We used a machine-learned model to estimate what the named method would give for every value below; these are not calculations or measurements. Some random noise has been added.

With estimated HSE06, the E<sub>bind</sub> (neutral pair from neutral constituents, isolated defects minus complex) for the Na-Re pair (Na<sub>i</sub>–Re<sub>Ge</sub>) in Ge is about 0.81 eV.
For the defect in diamond-cubic germanium made by adding a single Pd interstitial to the Se2V complex (remark: all defects neutral), the estimated HSE06 interstitial-to-cluster binding energy is 2.47 eV.
Estimated HSE06 | a Si vacancy neighboring Pd substituting for Ge in zinc-blende SiGe (alloy in an ordered configuration) | E$_{b}$ (energy released on pairing) for neutral pair from neutral constituents | 2.2 eV
Question: For the defect in Ge made by adding the W interstitial to a vacancy with one Zn on neighbouring lattice sites, what is the interstitial binding energy (relative to the existing neutral cluster and a distant neutral interstitial, positive if bound) in estimated HSE06? Answer: 2.89 eV.
Checked the estimated HSE06 binding energy Eb (neutral defects, isolated defects minus complex) for a vanadium-on-Ge substitution next to Ta at an interstitial site in zincblende SiGe (ordered alloy phase) and got 1.94 eV.
For Hf_i-Cr_Ge in α-Ge, the Eb (neutral defects, positive if bound) at the estimated HSE06 level of theory is about 2.5 eV.
